a-Al2O3 covered by largely disordered HfRu
functional: ML-r2SCAN
remark: a learned potential made the glass; this method failed a lab check
effective work function (EWF): 3.8 eV

a-HfO2 covered by IrSi
functional: ML-r2SCAN
remark: a learned potential made the glass; this method failed a lab check
effective work function (EWF): 4.1 eV

a-ZrO2 covered by crystalline Zr3TaN4
functional: ML-r2SCAN
remark: a learned potential made the glass; this method failed a lab check
effective work function (EWF): 3.7 eV

NbRh on amorphous Al2O3
functional: ML-r2SCAN
remark: a learned potential made the glass; this method failed a lab check
effective work function (EWF): 4.1 eV

a-Al2O3 covered by crystalline MoTaN2, with 7 interfacial O atoms per nm²
functional: ML-r2SCAN
remark: a learned potential made the glass; this method failed a lab check
effective work function (EWF): 5.6 eV

a-ZrO2 covered by PtSi3
functional: ML-r2SCAN
remark: a learned potential made the glass; this method failed a lab check
effective work function (EWF): 3.9 eV

a-HfO2 covered by largely disordered V3Zn, with 2 interfacial O atoms per nm²
functional: ML-r2SCAN
remark: a learned potential made the glass; this method failed a lab check
effective work function (EWF): 3.8 eV

a-ZrO2 covered by Re3Sb
functional: ML-r2SCAN
remark: a learned potential made the glass; this method failed a lab check
effective work function (EWF): 4.5 eV

Co3Be on amorphous HfO2
functional: ML-r2SCAN
remark: a learned potential made the glass; this method failed a lab check
effective work function (EWF): 4.1 eV

a-Al2O3 covered by crystalline NiRh, with 2 interfacial O atoms per nm²
functional: ML-r2SCAN
remark: a learned potential made the glass; this method failed a lab check
effective work function (EWF): 5.3 eV

a-HfO2 covered by InZn
functional: ML-r2SCAN
remark: a learned potential made the glass; this method failed a lab check
effective work function (EWF): 3.9 eV

Mo3Al on amorphous HfO2
functional: ML-r2SCAN
remark: a learned potential made the glass; this method failed a lab check
effective work function (EWF): 3.8 eV